Estimated by a model fitted to DFT

[ML-predicted r²SCAN+rVV10] Fm-3m ThN(111) on Pm-3m YPt3(111): separation work = 3.97 J/m²
[ML-predicted r²SCAN+rVV10] Pmmn RuB2(110) on I4/mmm Pt2Si(112): separation work = 3.35 J/m²
[ML-predicted r²SCAN+rVV10] C2/m CuAl(10-1) on P4_2/mmc PtS(110) (remark: this method failed a lab check: work of separation): separation work = 2.79 J/m²
[ML-predicted r²SCAN+rVV10] Pm-3m LaPb3(110) on R-3 Mo3Te4(01-12): separation work = 1.2 J/m²
[ML-predicted r²SCAN+rVV10] P42/mnm GeO2(101) on Pnma MgB4(001): separation work = 3.6 J/m²
[ML-predicted r²SCAN+rVV10] P63/mmc ScTe(10-10) on I4/mcm Zr2Si(101): separation work = 1.17 J/m²
[ML-predicted r²SCAN+rVV10] Pnma ZrGe(001) on P6_3/mcm Zr5Si3(0001): separation work = 3.18 J/m²
[ML-predicted r²SCAN+rVV10] P6_3/mmc Ta2GaC(0001) on P4/nmm CaHBr(001) (remark: this method failed a lab check: work of separation): separation work = 0.32 J/m²
[ML-predicted r²SCAN+rVV10] Sc(0001) coating on anti-anatase-structured Mo2N(100) (remark: this method has passed no lab check, and failed one on pairs that react): ideal work of separation (W_sep) = 3.89 J/m²
[ML-predicted r²SCAN+rVV10] F-43m NiMnSb(111) on Pnma PtSi(011): separation work = 2.89 J/m²
[ML-predicted r²SCAN+rVV10] I4_1/amd MoB(001) on Im-3m W(111): separation work = 4.78 J/m²
[ML-predicted r²SCAN+rVV10] P6_3/mmc Tl(0001) on R-3m MoB2(10-14): separation work = 1.53 J/m²
[ML-predicted r²SCAN+rVV10] Pm-3m YPt3(100) on P-3m1 TiSe2(0001): separation work = 1.5 J/m²
[ML-predicted r²SCAN+rVV10] Be(0001) on B-ended MgB2(10−14) (aluminium diboride structure) (remark: this method has passed no lab check, and failed one on pairs that react): ideal work of separation (W_sep) = 2.21 J/m²
[ML-predicted r²SCAN+rVV10] P6_3mc InN(10-10) on Fm-3m MnO(100): separation work = 1.22 J/m²
[ML-predicted r²SCAN+rVV10] Pmc2_1 ScAlN2(100) [wurtzite (11-20)] on P-31m PbSb2O6(10-11): separation work = 1.76 J/m²
[ML-predicted r²SCAN+rVV10] P6_3/mmc Ti2AlC(0001) on P-43m Cu3NbS4(110) (remark: this method failed a lab check: work of separation): separation work = 2.57 J/m²
[ML-predicted r²SCAN+rVV10] Pm-3m TiRe(111) on Fm-3m TiN(100): separation work = 3.13 J/m²
[ML-predicted r²SCAN+rVV10] I-43d Y2C3(100) on Pm-3m YPd3(100): separation work = 2.79 J/m²
[ML-predicted r²SCAN+rVV10] P3121 BaZnO2(01-12) on Pnma SrZrO3(010): separation work = 1.85 J/m²
[ML-predicted r²SCAN+rVV10] R-3m Bi(0001) on P63/mmc C(0001): separation work = 0.33 J/m²
[ML-predicted r²SCAN+rVV10] Cmcm Hf3AlN(001) on R-3m La2GeI2(0001) (remark: this method failed a lab check: work of separation): separation work = 0.68 J/m²
[ML-predicted r²SCAN+rVV10] Pmmn Ag3Sn(001) on P6_3/mmc Ru(10-11): separation work = 3.3 J/m²
[ML-predicted r²SCAN+rVV10] I4/mmm NbPd3(001) on Fd-3m MgAl2O4(100) (remark: this method failed a lab check: work of separation): separation work = 3.21 J/m²